Compound	Space group	Case	Theory	Remark	Result
LiBr(100) on top of Rh(100)	-	-	ML-r2SCAN+rVV10	this method failed a lab check	W_sep 1.15 J/m²
AsCr2HK2O10	#145	(10-12) surface	ML-r2SCAN	-	γ_surf 0.25 J/m²
Ba4Ca3Pd4Ru2Sc16	#162	-	ML-r2SCAN	-	enthalpy of formation -0.27 eV atom⁻¹
PdCu/diamond(100) interface	-	-	ML-r2SCAN with HSE06 band edges	this method failed a lab check	Schottky barrier height for electrons 4.31 eV